Machine-learning estimates, not calculations

1. LaAlO3 (R-3c), Pd migration by the interstitial mechanism, rhombohedral, charge 0: ML-predicted r²SCAN migration barrier 0.9 eV
2. MoS2 (P63/mmc), Cu migration by the interstitial mechanism, bulk 2H, charge 0: ML-r²SCAN migration barrier 0.58 eV
3. θ-Al2O3 (C2/m, No. 12), interstitial silicon (Si_i) diffusion, 2+ charge state: surrogate HSE migration barrier 0.92 eV
4. GaSb (F-43m), La migration by the interstitial mechanism, zinc-blende, charge +3: estimated r²SCAN migration barrier 1.35 eV